Estimates for ideal, clean interfaces

estimated r2SCAN+rVV10 predicts that SmSF (001) (P4/nmm)/AlNbO4 (20-1) (C2/m) has an ideal work of separation of 0.5 J/m2.
estimated r2SCAN+rVV10 predicts that Zr (0001) (P63/mmc)/Ti4O5 (101) (I4/m) has an ideal work of separation of 3.3 J/m2.
estimated r2SCAN+rVV10 gives Pm-3m HoHg(100) on P63mc GaN(10-10) (remark: this method failed a lab check: work of separation) an ideal work of separation of 2.9 J/m2.
estimated r2SCAN+rVV10 predicts that HfSi (210) (Pnma)/Ir3Si (001) (I4/mcm) has an ideal work of separation of 5.2 J/m2.
estimated r2SCAN+rVV10 gives AlO2H (100) (Pnma)/Na2HgO2 (110) (I4/mmm) an ideal work of separation of 0.6 J/m2.
estimated r2SCAN+rVV10 predicts that CoGa (110) (Pm-3m)/NbPd3 (112) (I4/mmm) has an ideal work of separation of 3.9 J/m2.
estimated r2SCAN+rVV10 predicts that La10Si8O3 (10-10) (P6/mmm)/HfIr3 (111) (Pm-3m) has an ideal work of separation of 3.5 J/m2.
estimated r2SCAN+rVV10 predicts that Au (100) (Fm-3m)/YPtSb (100) (F-43m) (remark: this method failed a lab check: work of separation) has an ideal work of separation of 2.3 J/m2.
estimated r2SCAN+rVV10 predicts that TiAl (101) (P4/mmm)/Nb3Ge (111) (Pm-3n) has an ideal work of separation of 3.4 J/m2.
estimated r2SCAN+rVV10 gives Li (111) (Im-3m)/Ti6O (0001) (P-31c) an ideal work of separation of 2 J/m2.
estimated r2SCAN+rVV10 gives Nb3Si2 (111) (P4/mbm)/Ta5Ge3 (110) (I4/mcm) an ideal work of separation of 4.4 J/m2.
estimated r2SCAN+rVV10 predicts that Tm (0001) (P63/mmc)/GeTe (100) (Fm-3m) (remark: this method failed a lab check: work of separation) has an ideal work of separation of 2.5 J/m2.
estimated r2SCAN+rVV10 predicts that Pt5Se4 (001) (P21/c)/Hf5Te4 (100) (I4/m) has an ideal work of separation of 0.9 J/m2.
estimated r2SCAN+rVV10 predicts that Zn (0001) (P63/mmc)/BiTi8O7 (010) (Cmmm) has an ideal work of separation of 1.1 J/m2.
estimated r2SCAN+rVV10 gives Lu (0001) (P63/mmc)/NbC (100) (Fm-3m) an ideal work of separation of 3.1 J/m2.
estimated r2SCAN+rVV10 predicts that Mg (0001) (P63/mmc)/TiGa3 (001) (I4/mmm) has an ideal work of separation of 2.1 J/m2.
estimated r2SCAN+rVV10 gives ScSi (001) (Cmcm)/Sr2Sn (100) (Pnma) (remark: this method failed a lab check: work of separation) an ideal work of separation of 1.2 J/m2.
estimated r2SCAN+rVV10 gives TiAl3 (001) (I4/mmm)/Nb3Te (111) (Pm-3n) an ideal work of separation of 3.3 J/m2.
estimated r2SCAN+rVV10 predicts that LaZn5 (10-10) (P6/mmm)/CaHBr (001) (P4/nmm) (remark: this method failed a lab check: work of separation) has an ideal work of separation of 0.4 J/m2.
estimated r2SCAN+rVV10 predicts that Co2MnSi (110) (Fm-3m)/NdGaO3 (001) (Pnma) (remark: this method failed a lab check: work of separation) has an ideal work of separation of 1.7 J/m2.
estimated r2SCAN+rVV10 gives NbGa3 (101) (I4/mmm)/Ru (10-11) (P63/mmc) an ideal work of separation of 4.6 J/m2.
estimated r2SCAN+rVV10 predicts that MgAg (111) (Pm-3m)/K3Sb (0001) (P63/mmc) (remark: this method failed a lab check: work of separation) has an ideal work of separation of 0.8 J/m2.
estimated r2SCAN+rVV10 gives P63/mmc Zn(0001) on Pm-3m BaZrO3(100) (remark: this method failed a lab check: work of separation) an ideal work of separation of 0.8 J/m2.
estimated r2SCAN+rVV10 predicts that ScSb (100) (Fm-3m)/PdS (001) (P42/m) (remark: this method failed a lab check: work of separation) has an ideal work of separation of 1.7 J/m2.
estimated r2SCAN+rVV10 predicts that Be(0001) on LaPO4(001) (monazite structure) (remark: this method failed a lab check: a work of adhesion's change between two substrates) has an ideal work of separation of 0.7 J/m2.
estimated r2SCAN+rVV10 gives ZnCN2 (110) (I-42d)/Ca3SnO (110) (Pm-3m) an ideal work of separation of 1.2 J/m2.
estimated r2SCAN+rVV10 predicts that Re (10-10) (P63/mmc)/Ni2In3 (10-10) (P-3m1) has an ideal work of separation of 4.2 J/m2.
estimated r2SCAN+rVV10 gives Mo3Si (100) (Pm-3n)/YCo5 (10-10) (P6/mmm) an ideal work of separation of 4.8 J/m2.
estimated r2SCAN+rVV10 predicts that Cmcm YGe3(001) on P21/c SrBiO3(011) (remark: this method failed a lab check: work of separation) has an ideal work of separation of 2.1 J/m2.
estimated r2SCAN+rVV10 gives Co (0001) (P63/mmc)/ThCl4 (100) (I41/amd) (remark: this method failed a lab check: work of separation) an ideal work of separation of 0.3 J/m2.
estimated r2SCAN+rVV10 gives Fe4N (100) (Pm-3m)/Cu (111) (Fm-3m) an ideal work of separation of 3.7 J/m2.
estimated r2SCAN+rVV10 gives P63/mmc Mg(10-11) on Fm-3m Co(111) an ideal work of separation of 2.7 J/m2.